Q: What does ML-r²SCAN give for Pt$_{2}$Nb$_{5}$(112) (C2/m)?
A: The r²SCAN adsorption energy of H is -1.1 eV.

Task: estimate the ML-RPBE result for WNbTa$_{2}$S$_{8}$(010) (Imm2).
Answer: RPBE adsorption energy of C 4.1 eV

Task: estimate the ML-RPBE result for NiHf$_{3}$Sb$_{7}$(010) (Pnma).
Answer: CH$_{3}$ adsorption energy (RPBE) 0.5 eV

Q: What does ML-RPBE give for CuWTa$_{2}$(110) (Fm-3m)?
A: The RPBE adsorption energy of H is -0.8 eV.

Q: What does ML-RPBE give for Pt$_{5}$Ga$_{4}$(301) (I4/mmm)?
A: The CO adsorption energy (RPBE) is -1.0 eV.

Task: estimate the ML-RPBE result for the (111) surface of Li2AgGe (F-43m).
Answer: CO adsorption energy (RPBE) -0.3 eV

Q: What does ML-r²SCAN give for AuPtHf(104) (I4mm)?
A: The r²SCAN adsorption energy of O is -1.0 eV.

Q: What does ML-RPBE give for TlY$_{3}$F$_{10}$(111) (Fm-3m)?
A: The OH adsorption energy (RPBE) is 1.6 eV.

Task: estimate the ML-r²SCAN result for the (31-1) surface of Hf2La2C3 (C2/m).
Answer: r²SCAN adsorption energy of H -1.1 eV

Task: estimate the ML-RPBE result for Sc$_{2}$Se$_{3}$(0001) (R-3c).
Answer: RPBE adsorption energy of H 1.3 eV

Task: estimate the ML model of the study of adsorption in HSE06 (starting from r²SCAN's structures) result for AlNiBi$_{3}$O$_{7}$(11-20) (P6$_{3}$).
Answer: carbon adsorption energy calculated with the HSE06 hybrid functional 4.5 eV

Task: estimate the ML-BEEF-vdW, on RPBE's structures result for Ga$_{2}$Ta$_{5}$Sb(001) (Fmmm).
Answer: CO adsorption energy (BEEF-vdW) -2.9 eV

Task: estimate the ML-r²SCAN result for the (100) surface of SrTa2O6 (P4/mmm).
Answer: r²SCAN adsorption energy of H 0.6 eV

Task: estimate the ML model of the study of adsorption in HSE06+D4 (starting from r²SCAN's structures) result for the (110) surface of Ce3Cd5CoGe2S15 (Pmn21).
Answer: CO adsorption energy (HSE06+D4) -0.7 eV

Q: What does ML-r²SCAN give for Pb$_{8}$Pd$_{3}$Al$_{9}$Sc$_{4}$(100) (Ccce)?
A: The r²SCAN adsorption energy of CH$_{3}$ is 0.5 eV.

Task: estimate the ML-BEEF-vdW, on RPBE's structures result for the (01-18) surface of Sc3AsTe2 (R-3m).
Answer: OOH adsorption energy (BEEF-vdW) 1.7 eV